Estimates for ideal, clean interfaces

Os (0001) coating on TiO$_2$ (001) (anatase type) / ML-r2SCAN+rVV10 (remark: this method failed a lab check: a work of adhesion's change between two substrates) / work of separation 1.6 J m-2
hexagonal LiPd (0001)/tetragonal TiGa$_3$ (001) interface / ML-r2SCAN+rVV10 / work of separation 3.2 J m-2
face-centered cubic Rh (100)/tetragonal LaOF (100) interface / ML-r2SCAN+rVV10 (remark: this method failed a lab check: work of separation) / work of separation 1.2 J m-2
P-421m BaS3(100) on R-3m CaGa2As2(11-20) / ML-r2SCAN+rVV10 / work of separation 0.9 J m-2
cubic CoSi (110)/monoclinic ScTaO$_4$ (110) interface / ML-r2SCAN+rVV10 (remark: this method failed a lab check: work of separation) / work of separation 1 J m-2
Au (111) coating on wurtzite-type GaN (11−20) / ML-r2SCAN+rVV10 (remark: this method failed its lab check) / work of separation 1.3 J m-2
cubic AgBr (100)/tetragonal La$_2$O$_2$Te (103) interface / ML-r2SCAN+rVV10 / work of separation 0.8 J m-2
cubic TaIr$_3$ (111)/cubic ScPd$_3$ (100) interface / ML-r2SCAN+rVV10 / work of separation 4.3 J m-2